Learned estimates of DFT results for real and hypothetical materials (not first-principles results):

We ran ML-r2SCAN+rVV10 on orthorhombic Tl₂AgNbS₄ (space group Fddd) and found that its CBM effective mass is 1.42 m0.

When monoclinic RhF₂ (space group P2₁/c) is calculated with ML-r2SCAN, the CBM effective mass is 3.0 m0.

When rhombohedral Sc₃Al₅O₁₂ (space group R3) is calculated with ML-r2SCAN, the CBM effective mass is 5.4 m0.

We ran ML-r2SCAN+rVV10 on tetragonal Ag₃InAl₂Se₆ (space group I-4) and found that its CBM effective mass is 0.155 m0.

We ran ML-r2SCAN+rVV10 on orthorhombic AsN₄H₈Cl (space group Pbcn) and found that its CBM effective mass is 0.68 m0.

We ran ML-r2SCAN+rVV10 on triclinic C₂₈H₄₀F₄N₂Zr (space group P1) and found that its CBM effective mass is 19.9 m0.

When triclinic K₃NaSb₄H₄O₁₄ (space group P-1) is calculated with ML-r2SCAN, without spin-orbit coupling, over all directions, the CBM effective mass is 0.49 m0.

We ran ML-r2SCAN+U on tetragonal CuCdF₄ (space group I4/mcm) and found that its CBM effective mass is 15.9 m0.

When monoclinic SrSn(OH)₄·H₂O (space group P2/c) is calculated with ML-r2SCAN, the CBM effective mass is 0.68 m0.

We ran ML-r2SCAN+U on monoclinic Mg₂V₅Fe₂As₄O₂₀ (space group P2₁/c) and found that its CBM effective mass is 13.9 m0.

When hexagonal BaRaCoH₆O₆ (space group P6₃) is calculated with ML-r2SCAN+U, the CBM effective mass is 11.0 m0.

We ran ML-r2SCAN+rVV10 on monoclinic CsRb₂TlBr₄ (space group P2/m) and found that its CBM effective mass is 0.61 m0.

We ran ML-r2SCAN+U on Be3Ni3MnO8 (space group R-3m) and found that its CBM effective mass is 1.79 m0.

When CuMgO2 (space group C2/m) is calculated with ML-r2SCAN+U, the CBM effective mass is 3.2 m0.

We ran ML-r2SCAN on triclinic Ba₃Sr₅Gd₅Mg₂Bi₅O₃₀ (space group P-1) and found that its CBM effective mass is 0.58 m0.

We ran ML-r2SCAN+U on triclinic Bi₆Fe₄O₁₅ (space group P1) and found that its CBM effective mass is 6.0 m0.

When triclinic Ca(AsF₆)F (space group P-1) is calculated with ML-r2SCAN, the CBM effective mass is 1.05 m0.

We ran ML-r2SCAN on monoclinic GdBeSO₄F₃ (space group P2₁) and found that its CBM effective mass is 48 m0.

When monoclinic La₃CuO₆ (space group P2/m) is calculated with ML-r2SCAN, the CBM effective mass is 2.17 m0.

When monoclinic GaSbS₃ (space group C2/m) is calculated with ML-r2SCAN+rVV10, the CBM effective mass is 0.46 m0.

When monoclinic C₃H₄N₆O (space group P2₁/c) is calculated with ML-r2SCAN+rVV10, the CBM effective mass is 7.0 m0.

When Fr3NbS4 (space group Pnma) is calculated with ML-r2SCAN+rVV10, the CBM effective mass is 2.26 m0.

When monoclinic Cs₂H₄TeO₆ (space group C2/c) is calculated with ML-r2SCAN+rVV10, the CBM effective mass is 0.58 m0.

When monoclinic Sc₂MgS₄ (space group P2₁/m) is calculated with ML-r2SCAN, the CBM effective mass is 0.71 m0.